Properties predicted by machine learning for materials that may not exist (not simulated directly)

formula; space group; case; functional; remark; result
calcium thioaluminate; Fddd, No. 70; (011) face; ML-r2SCAN+rVV10; -; ionization potential 6.6 eV
amorphous Se58Al33Ti9 oxide; -; -; ML-r²SCAN; a learned potential made the glass; formation energy -2.1 eV/atom